NiRh3Al4 (space group P4/mmm)
functional: ML-r²SCAN
reflectance at 550 nm: 44.5 %

WIr3Rh2 (space group Cmmm)
functional: ML-r²SCAN
spin polarization at E$_{F}$: 3 %

Ru$_{2}$ScB$_{3}$ (space group Cmcm, no. 63)
functional: ML-r²SCAN
visible light transmission (VLT) through a 10 nm film: 17.7 %

Cu2Rh2Bi (space group P4/mbm)
functional: ML-r²SCAN
E: 111 GPa

Pd$_{11}$FeSc (space group C2/m, no. 12)
functional: ML-r²SCAN
D(E$_{F}$): 0.652 per eV per atom

Ba4AgTa3O12 (space group Im-3m)
functional: ML-r²SCAN
predicted band gap volume deformation potential: 5.64 eV

HgLi$_{6}$Ge$_{3}$O$_{2}$Se$_{4}$S$_{4}$ (space group P1, no. 1)
functional: ML-r²SCAN
ρ$_{calc}$: 3.80 g/cm^3

Mg4HgS5 (space group Pba2)
functional: ML-r²SCAN
E: 52 GPa

AgPt$_{2}$Y (space group P4/mmm, no. 123)
functional: ML-r²SCAN
total density of states (TDOS) at E$_{F}$: 0.153 per eV per atom

ZrCa$_{2}$O$_{4}$ (space group Pbam, no. 55)
functional: ML-r²SCAN
sum of infrared (IR) band intensities: 6167 km/mol

MnRuO$_{4}$ (space group P2/c, no. 13)
functional: ML-r2SCAN+U shifted to the HSE06 gap
predicted offset of the absorption onset above the band gap: 0.152 eV

Li$_{2}$SiF$_{8}$ (space group C2/m, no. 12)
functional: ML-r²SCAN
hydrostatic pressure coefficient of the energy gap: 11 meV/GPa